Estimates, from a fitted model

# ML-estimated c-axis lattice constant [nm]; ML-estimated Young's modulus [GPa]; ML-estimated shear modulus [GPa]; ML-estimated polycrystalline bulk modulus [GPa]
trigonal Ba3Cd2Cu2P4 (P-3m1): 1.366 90 35 56
tetragonal Hg2Cu (P4/mmm): 0.4411 48 17 60
tetragonal NdRhSi (I4/mmm): 0.787 80 30 109
tetragonal BaZr2In1.5Cu0.5 (I4/mmm): 1.397 71 28 53
CeO0.2F0.8BiS2 (P4/nmm): 1.511 79 32 70
rhombohedral H5PdI4SO3F3 (R-3): 1.100 13 5.1 10.8
hexagonal Ba2Mg2Sb2O (P63/mmc): 1.562 72 30 44.5
hexagonal BaMn6Ge6 (P6/mmm): 0.674 140 59 87
rhombohedral Na3LiH12W2O14 (R3c): 1.214 37 14 25.7
rhombohedral CaGaCo5 (R-3m): 0.858 140 50 113
tetragonal Li2MoH4O6 (I4/mmm): 0.881 37 15 25.7
tetragonal Al3Zr0.9Sc0.1 (I4/mmm): 1.794 190 79 101
tetragonal Al0.075Ir0.925S2 (P42/mnm): 0.663 150 58 147
tetragonal Sm4Ge2S3O7 (I41/amd): 0.981 140 53 112
hexagonal KZnCS3F (P-6c2): 0.972 29 11 21.2
hexagonal Ca4Zn2Ag3P5 (P63/mmc): 1.570 100 42 64
BaEu6Ge3B6H2O26 (P6mm): 0.569 160 61 129
tetragonal Hf2Ni2Pt (P42/mnm): 0.533 200 70 183
KSr9MnAs7O28 (R3c): 1.351 80 34 80
Ba2TbLa6 (P42/nmc): 1.439 30 12 20.5
Eu2Ni12As7 (P-6): 0.3698 140 52 131
tetragonal Sn0.4Ir0.6O2 (P42/mnm): 0.4465 250 90 251
CeBa2Si2 (I4/mmm): 1.282 51 20 35.8
Nb9Hg2Te6 (P-62m): 0.627 90 35 69
rhombohedral CuPbO3 (R-3): 1.491 76 29 73
YLiW3O8 (P3m1): 0.949 190 74 159
hexagonal Sr5Re3N16 (P63cm): 0.815 80 33 63
trigonal Fe0.1632Cd0.0068ZrSe2 (P-3m1): 0.953 63 25 45.5
rhombohedral CuBiF6 (R-3): 1.209 41 17 21.5
DyAs2Ru2 (I4/mmm): 1.003 170 63 121
Sr4I2NiO12 (R-3m): 1.910 110 44 111
HgHBr (P4/nmm): 0.646 15 5.8 13.7